Estimates for ideal, clean interfaces

fcc Pt (100) grown on rhombohedral RbSmS2 (10-11); estimated r2SCAN+rVV10 (remark: this method failed a lab check: work of separation); separation work 1.45 J m-2
cubic BaSnO3 (100) grown on cubic Li2AgSb (100); estimated r2SCAN+rVV10; separation work 2.13 J m-2
tetragonal CdSnP2 (100) grown on tetragonal Ba3TiS5 (001); estimated r2SCAN+rVV10; separation work 0.87 J m-2
L10 MnPt (110) grown on L21 Co2FeAl (110); estimated r2SCAN+rVV10; separation work 4 J m-2
cubic BaMoO3 (110) grown on tetragonal BiOBr (001); estimated r2SCAN+rVV10 (remark: this method failed a lab check: work of separation); separation work 0.54 J m-2
orthorhombic ThSe2 (101) grown on rhombohedral RbLuSe2 (10-14); estimated r2SCAN+rVV10; separation work 0.45 J m-2
cubic Cs2GeF6 (110) grown on cubic InAs (110); estimated r2SCAN+rVV10; separation work 0.31 J m-2
I4/mmm TaNi2(110) on R-3m B(10-11); estimated r2SCAN+rVV10 (remark: this method failed a lab check: work of separation); separation work 4.76 J m-2
orthorhombic Ca2Si (001) grown on orthorhombic YCuS2 (101); estimated r2SCAN+rVV10; separation work 1.24 J m-2
tetragonal FePt (001) grown on C49 ZrSi2 (010); estimated r2SCAN+rVV10; separation work 5.07 J m-2
cubic ScPd3 (111) grown on AuCu3-type TmIn3 (111); estimated r2SCAN+rVV10; separation work 2.73 J m-2
Pm-3m Rb3AuO(110) on Cmce P(010); estimated r2SCAN+rVV10; separation work 0.37 J m-2
Ag (111) in contact with YF3 (010) (β-YF3 structure); estimated r2SCAN+rVV10 (remark: this method failed a lab check: a work of adhesion's change between two substrates); ideal work of separation (W_sep) 0.39 J m-2
rhombohedral SbI3 (10-11) grown on tetragonal SnO (001); estimated r2SCAN+rVV10; separation work 0.28 J m-2
tetragonal TaP (103) grown on B2 HoMg (110); estimated r2SCAN+rVV10; separation work 2.72 J m-2
cubic CdTe (111)B grown on antifluorite K2S (111); estimated r2SCAN+rVV10; separation work 0.67 J m-2
cubic LaH2 (111) grown on cubic Si (111); estimated r2SCAN+rVV10 (remark: this method failed a lab check: work of separation); separation work 2.84 J m-2
Ca (111) in contact with ZrO2 (001) (baddeleyite structure); estimated r2SCAN+rVV10 (remark: this method failed a lab check: a work of adhesion's change between two substrates); ideal work of separation (W_sep) 1.7 J m-2
I41md NbP(103) on R-3m RbNdS2(10-11); estimated r2SCAN+rVV10 (remark: this method failed a lab check: work of separation); separation work 0.48 J m-2
cubic LaTe (100) grown on monoclinic Ni5Ge3 (110); estimated r2SCAN+rVV10; separation work 1.94 J m-2
hexagonal VB2 (10-12) grown on cubic InAs (100); estimated r2SCAN+rVV10 (remark: this method failed a lab check: work of separation); separation work 2.63 J m-2
cubic Fe4N (111) grown on bcc V (110); estimated r2SCAN+rVV10; separation work 5.61 J m-2
cubic Fe (100) grown on orthorhombic Cu3Sn (001); estimated r2SCAN+rVV10; separation work 2.84 J m-2
cubic NdSe (100) grown on tetragonal TaO2 (100); estimated r2SCAN+rVV10; separation work 1.33 J m-2